Estimates for ideal, clean interfaces

1. Ca$_2$PI(10$\bar{1}$4) (R$\bar{3}$m) covered by Ta$_3$B$_2$(110) (P4/mbm): ML-predicted r2SCAN+rVV10 (remark: this method failed a lab check: work of separation) work of separation 1.7 J/m²
2. ScNiBi(110) (F$\bar{4}$3m) covered by CuAl(11$\bar{2}$) (C2/m): ML-predicted r2SCAN+rVV10 (remark: this method failed a lab check: work of separation) work of separation 2.19 J/m²
3. FePt(100) (P4/mmm) covered by NiGe(101) (Pnma): ML-predicted r2SCAN+rVV10 work of separation 3.66 J/m²
4. Mo(110) bonded to Ta-terminated Ta$_2$N(10$\bar{1}$1): ML-predicted r2SCAN+rVV10 (remark: this method has passed no lab check, and failed one on pairs that react) work of separation 4.8 J/m²
5. ZrH$_2$(101) (I4/mmm) covered by Co$_2$FeAl(110) (Fm$\bar{3}$m): ML-predicted r2SCAN+rVV10 work of separation 2.78 J/m²
6. HoHg(110) (Pm$\bar{3}$m) covered by Nb$_3$Al$_2$C(110) (P4$_1$32): ML-predicted r2SCAN+rVV10 work of separation 2.86 J/m²
7. FeNi(001) (P4/mmm) covered by TaSe$_3$(10$\bar{1}$) (P2$_1$/m): ML-predicted r2SCAN+rVV10 work of separation 1.48 J/m²
8. rhombohedral RbLaS₂(0001)/trigonal MgCl₂(0001) interface: ML-predicted r2SCAN+rVV10 work of separation 0.14 J/m²
9. Al(111) bonded to LaGaO$_3$(120): ML-predicted r2SCAN+rVV10 (remark: this method failed a lab check: a work of adhesion's change between two substrates) work of separation 1.24 J/m²
10. CaMg$_2$As$_2$(0001) (P$\bar{3}$m1) covered by Sc$_4$C$_3$(100) (I$\bar{4}$3d): ML-predicted r2SCAN+rVV10 work of separation 1.29 J/m²
11. Ti$_5$Si$_4$(100) (P4$_1$2$_1$2) covered by Sc$_2$C(01$\bar{1}$1) (P$\bar{3}$m1): ML-predicted r2SCAN+rVV10 work of separation 3.46 J/m²
12. SrMg$_2$As$_2$(10$\bar{1}$1) (P$\bar{3}$m1) covered by Mo(110) (Im$\bar{3}$m): ML-predicted r2SCAN+rVV10 (remark: this method failed a lab check: work of separation) work of separation 1.61 J/m²
13. RuP$_2$(010) (Pnnm) covered by Ni$_3$C(01$\bar{1}$2) (R$\bar{3}$c): ML-predicted r2SCAN+rVV10 (remark: this method failed a lab check: work of separation) work of separation 3.45 J/m²
14. F-43m ZnSe(110) on Fddd Sc2Te3(001): ML-predicted r2SCAN+rVV10 work of separation 0.88 J/m²
15. FePd(101) (P4/mmm) covered by PdSi(011) (Pnma): ML-predicted r2SCAN+rVV10 work of separation 2.97 J/m²
16. NbRu(101) (P4/mmm) covered by La(0001) (P6$_3$/mmc): ML-predicted r2SCAN+rVV10 work of separation 3.02 J/m²
17. BaMg$_2$Bi$_2$(10$\bar{1}$1) (P$\bar{3}$m1) covered by NbN(10$\bar{1}$1) (P$\bar{6}$m2): ML-predicted r2SCAN+rVV10 (remark: this method failed a lab check: work of separation) work of separation 1.6 J/m²
18. Au(001) bonded to Bi$_2$O$_3$($\bar{1}$01): ML-predicted r2SCAN+rVV10 (remark: this method failed a lab check: a work of adhesion's change between two substrates) work of separation 0.81 J/m²
19. Fm-3m La(111) on I4/mcm CuAl2(211): ML-predicted r2SCAN+rVV10 work of separation 2.58 J/m²
20. Pt$_2$B(10$\bar{1}$0) (P6$_3$/mmc) covered by Mo$_3$Si(111) (Pm$\bar{3}$n): ML-predicted r2SCAN+rVV10 work of separation 4.52 J/m²
21. Cmcm Pd3S(001) on Cmm2 V2MoO8(010): ML-predicted r2SCAN+rVV10 (remark: this method failed a lab check: work of separation) work of separation 1.49 J/m²
22. BaO(100) (Fm$\bar{3}$m) covered by Ni$_3$Si(100) (Pm$\bar{3}$m): ML-predicted r2SCAN+rVV10 (remark: this method failed a lab check: work of separation) work of separation 1.27 J/m²
23. P21/m Ir4Si5(001) on Pmc21 AlGaN2(010) [wurtzite (10-10)]: ML-predicted r2SCAN+rVV10 (remark: this method failed a lab check: work of separation) work of separation 3.17 J/m²
24. P63/mmc Hf(0001) on P21/c Co2Al9(101): ML-predicted r2SCAN+rVV10 work of separation 4 J/m²
25. FeSi(110) (P2$_1$3) covered by Bi(01$\bar{1}$2) (R$\bar{3}$m): ML-predicted r2SCAN+rVV10 (remark: this method failed a lab check: work of separation) work of separation 1.54 J/m²
26. LaTe(100) (Fm$\bar{3}$m) covered by CoSi(100) (P2$_1$3): ML-predicted r2SCAN+rVV10 work of separation 2.22 J/m²
27. I41md TaAs(103) on F-43m InSb(110): ML-predicted r2SCAN+rVV10 (remark: this method failed a lab check: work of separation) work of separation 0.76 J/m²
28. SrIn$_2$P$_2$(0001) (P6$_3$/mmc) covered by LaSe(100) (Fm$\bar{3}$m): ML-predicted r2SCAN+rVV10 (remark: this method failed a lab check: work of separation) work of separation 1.43 J/m²
29. Ti(0001) bonded to La-terminated La$_2$SiO$_5$(010): ML-predicted r2SCAN+rVV10 (remark: this method failed a lab check: a work of adhesion's change between two substrates) work of separation 1.84 J/m²
30. PtS(112) (P4$_2$/mmc) covered by Ge(100) (Fd$\bar{3}$m): ML-predicted r2SCAN+rVV10 work of separation 1.83 J/m²
31. La$_4$Ti$_3$O$_{12}$(01$\bar{1}$2) (R$\bar{3}$) covered by MgO$_2$H$_2$(0001) (P$\bar{3}$m1): ML-predicted r2SCAN+rVV10 work of separation 0.99 J/m²
32. Ag(111) bonded to NiSi$_2$(110): ML-predicted r2SCAN+rVV10 (remark: this method has passed no lab check, and failed one on pairs that react) work of separation 2.07 J/m²